About these data: all values are estimated by a machine-learned model of the named method and are neither calculated nor measured. Some random noise has been added.

ML-HSE06 neutral-interstitial binding energy for Cu at an interstitial site attached to a complex of one vacancy and four N on adjoining lattice sites in Si: about 0.7 eV.
ML-HSE06 | the Cr interstitial with P on the Ti sublattice as its nearest neighbour in TiO2 (I41/amd) (remark: all defects neutral) | binding energy | about 0.4 eV
In the ML-r2SCAN description of Bi occupying one Si site in the interfacial region of MoAl5/Si(111) (remark: an idealized interface), the segregation energy (negative when the best interface site is more stable than a site inside the semiconductor) is -0.69 eV.
The predicted segregation energy per atom (most stable interface position minus a position inside the semiconductor) for the Te-on-Si substitution in the interfacial region of Al/SiGe(001) (remark: an idealized interface), using ML-r2SCAN, is about -1.4 eV.
For the nearest-neighbour configuration of Bi at a site normally held by Si and the Se_Ge substitutional defect in SiGe, ordered as zinc blende (the real alloy is random) (remark: all defects neutral), we find the ML-HSE06 defect-defect binding energy to be 1.4 eV.
The predicted interfacial dopant segregation energy for an interface between TaB2 and Si(110) containing an extra Pd atom between lattice sites (remark: an idealized interface), using ML-r2SCAN, is -1.92 eV.
Modelling an interstitial H atom at the boundary between Ge(110) and a film of Mo3Si (remark: an idealized interface) with ML-r2SCAN, one finds that the segregation energy (energy change on moving the dopant from inside the semiconductor to its most stable interface site) is -0.8 eV.
The binding energy (separated minus paired, all defects neutral) that ML-HSE06 assigns to the nearest-neighbour pair of substitutional Re on the Si site and one H atom in an interstitial position in SiGe is 2.3 eV.
This section concerns the K(110)/N-ended ε-Fe2N-type Ta2N(0001) junction incorporating B at an areal density of 4.1 nm^-2 (remark: this method has passed no lab check, and failed one on pairs that react), whose relaxed work of adhesion in ML-r2SCAN+rVV10 is about 0.78 J/m².
